compound & space group & theory & predicted bandgap [eV] \\
\hline
B$_2$C$_{18}$O$_4$F$_{12}$ & C2/c, no. 15 & ML-HSE06 hybrid DFT & 2.5 \\
Sr$_8$Ca$_2$Ag & Immm, no. 71 & ML-HSE06 hybrid DFT & 0.0 \\
Y$_5$Al$_2$Sb & I4/mcm, no. 140 & ML-HSE06 hybrid DFT & 0.0 \\
Cu$_2$CdSiTeS$_3$ & Pnma, no. 62 & ML-HSE06 hybrid DFT & 1.9 \\